# Output of a DFT surrogate for real and hypothetical materials

| Crystal | Space group | Method | Plasma energy ħω_p [eV] |
|---|---|---|---|
| UHf3Pt4 | Pmma | ML-r2SCAN meta-GGA | 2.9 |